| formula | symmetry | system | functional | remark | result |
|---|---|---|---|---|---|
| Li₄HfGeI₁₂ | #2 | - | ML-r2SCAN+rVV10 | - | valence-band hole effective mass 1.43 m0 |
| ZnₓCd₁₋ₓSe (x = 0.5625)/InₓGa₁₋ₓP (x = 0.625) heterojunction (substrate: GaAs(001)) | - | - | ML-HSE06 + spin-orbit coupling | this method failed a lab check | valence-band offset (Zn₀.₅₆₂₅Cd₀.₄₃₇₅Se minus In₀.₆₂₅Ga₀.₃₇₅P) -0.29 eV |
| La₂Y₆Re₃Ge₇ | #59 | neutral vacant Y site, yttrium chemical potential at its upper limit | ML-DFT-r2SCAN | - | formation energy E_f 3.17 eV |
| 1L-WSe₂–amorphous Hf₀.₇Sn₀.₃O₁.₇₁N₀.₁₉ interface | - | - | ML-r2SCAN with hybrid band edges | a learned potential made the glass; this method failed a lab check | conduction-band offset (Hf₀.₇Sn₀.₃O₁.₇₁N₀.₁₉ minus WSe₂) 0.35 eV |
| SrYAgTe₃ | #63 | (001) face, from the bulk band edges | ML-DFT-HSE06 | - | E_vac − E_VBM 5.03 eV |
| RbGaSi2Se6 | Cc | - | ML-HSEsol | - | static dielectric constant 8.1 |
| film of TiV on amorphous ZrO₂, interfacial oxygen 7 nm⁻² | - | - | ML-DFT-r2SCAN | a learned potential made the glass; this method failed a lab check | EWF 3.71 eV |
| amorphous Si22Ge21Te51Se6 | - | - | ML-r2SCAN+rVV10 | a learned potential made the glass | ρ 4.64 g/cm3 |
| glassy Si₀.₄₅La₀.₃₈Al₀.₁₇OxNy (N/(N+O) = 0.2) | - | - | an ML model of a learned potential | - | ρ 4.35 g/cm3 |
| Al₆HfTe₃O₂₀ | #65 | - | ML-DFT-r2SCAN | - | estimated VBM–CBM gap 2.96 eV |
| CaHfO₃/AgTaO₃ heterojunction (substrate: CaZr₀.₂₅Hf₀.₇₅O₃(001)) | - | - | an ML model of a dielectric-dependent hybrid + spin-orbit coupling | this method failed a lab check | valence-band offset (CaHfO₃ minus AgTaO₃) -1.03 eV |
| La₀.₅Bi₀.₅Al₀.₇₅Sc₀.₂₅O₃/BaₓPb₁₋ₓTiO₃ (x = 0.5) heterojunction (substrate: LaAl₀.₂₅In₀.₇₅O₃(001)) | - | - | an ML model of a dielectric-dependent hybrid + spin-orbit coupling | this method failed a lab check | valence-band offset (La₀.₅Bi₀.₅Al₀.₇₅Sc₀.₂₅O₃ minus Ba₀.₅Pb₀.₅TiO₃) -0.43 eV |
| K₃In₉B₄Cl₂₀ | #197 | - | ML-r2SCAN+rVV10 | without LO-TO splitting | top zone-centre optical mode 902 cm⁻¹ |
| NH₄CsF₂ | #62 | Ba replacing Cs | ML-r2SCAN with HSE06 band edges | further charges may be stable | (+/0) level relative to the valence band maximum 7.56 eV |
| GaSCl | #58 | (100) face | ML-r2SCAN+rVV10 | - | E_vac − E_VBM 7.63 eV |
| Sr-terminated orthorhombic perovskite-structured SrSnO₃(010) with a Sb(0001) overlayer | - | - | ML-r2SCAN+rVV10 | this method failed a lab check | work of interfacial separation per unit area 0.36 J m⁻² |